Machine-learning estimates for possibly hypothetical materials

orthorhombic Ni₂Y₅Ge₂ [Cmce]
functional: ML-r²SCAN
D(E_F): 0.65 per eV per atom